# Machine-learning estimates (not first-principles results)

With ML-DFT-r2SCAN, we obtain for Li2SbBS4 (space group I-4, no. 82) a maximum piezoelectric coupling k² for the thickness mode of 1.30 %.
With ML-DFT-r2SCAN, we obtain for ZrTaCo4 (space group F-43m) a stiffness matrix element C11 of 282 GPa.
With ML-DFT-r2SCAN, we obtain for Gd3LuV12O36 (space group Cm) a maximum on-site magnetic moment of 7.0 Bohr magnetons.
With ML-r2SCAN+rVV10, we obtain for Hg18H26Lu2Br2O20 (space group P-1, no. 2) a stiffness matrix element C12 of 22 GPa.